Surrogate-model predictions

At the surrogate DFT-HSE06 level, the (Mg_Ti + F_i) complex in rutile titania shows a binding energy (positive if they attract) (between neutral defects) of 0.48 eV.
According to ML-DFT-HSE06, the (B_Sc + V_O) complex in bixbyite scandium(III) oxide has a binding energy (positive if they attract) (Fermi level at mid-gap) of 1.29 eV.